Estimates, from a fitted model

Each compound, then its ML-estimated Debye characteristic temperature [kelvins]
SmB2C3 is 582
CuSi is 431
Eu10Mn6Bi12.87Sb0.13 is 153
YZn2Sb2 (P-3m1) is 236
NaVH3BAs2O10 is 450
Gd0.9Er0.1 is 174
ordered Hf0.5Ti0.5Pd is 217
Cu2Se4SnSr (Ama2) is 217
Mn6AsSn6 (P6/mmm) is 298
GdPtBi2 is 157
F2 is 157
Dy3As4 is 275
C7H9Cl4Cd2BrO is 186
Y4Co3Au is 254
Zn1.01Co0.495Ni0.4703N0.0248 is 392
CrSiS3 is 337
TaPt2B2 is 266
LuV2Si2 is 403
Y3V2B2N3 is 560
Mg2Ir12As7 is 257
Mg0.83Sc0.17MnSi is 491
CrP0.46N0.54 is 614
NdNiOP is 313
GaZn2Pt3 is 284